Output of a DFT surrogate for possibly hypothetical materials (not calculations)

Formula; Space group; Functional; Intensity reflection coefficient at 550 nm [%]
Mg6Ag2Ga; I4/m; ML-DFT (r2SCAN); 84.7
TaAuZnGa; Pmmm; ML-DFT (r2SCAN); 45.5
monoclinic AuBa₂O₂Sr₆; Pm, no. 6; ML-r²SCAN+rVV10; 44.7
cubic CSnTi₂; F4̄3m, no. 216; ML-DFT (r2SCAN); 48.4
Pd30Zn4As; Pmmm; ML-DFT (r2SCAN); 65.4
orthorhombic Ru₄Ti₃W; Pmmm, no. 47; ML-DFT (r2SCAN); 59.1
cubic Si₃Yb₄; I4̄3d, no. 220; ML-DFT (r2SCAN); 42.3
tetragonal As₉Cu₁₂IrPt₂Sr₆; P4̄m2, no. 115; ML-DFT (r2SCAN); 40.2
tetragonal In₂Pt₂Te₅; P4₂/mbc, no. 135; ML-r²SCAN+rVV10; 47.0
hexagonal AcFe₃W₂; P6/mmm, no. 191; ML-DFT (r2SCAN); 57.4
tetragonal GeNi₂; P4/nmm, no. 129; ML-DFT (r2SCAN); 56.2
orthorhombic Hf₃P₃Pt₄; Pnma, no. 62; ML-DFT (r2SCAN); 47.9